A neutral missing germanium atom in Na₅Dy₄Ge₄O₁₆F [I-4] (Ge-rich growth conditions) was studied in ML-DFT-r2SCAN, where its formation enthalpy equals 9.4 eV.
A neutral missing bismuth atom in Ba₂BiCoO₆ [I4/mmm] (Bi-rich growth conditions) was studied in ML-DFT-r2SCAN, where its formation enthalpy equals 6.6 eV.
Within ML-DFT-r2SCAN, a neutral missing zirconium atom in scheelite-type ZrGeO₄ (Zr-rich growth conditions) is found to have a formation enthalpy of 16.5 eV.
Within ML-DFT-r2SCAN, a neutral missing bromine atom in YCuOBr₂ [P4/nmm] (Br-rich growth conditions) is found to have a formation enthalpy of 3.3 eV.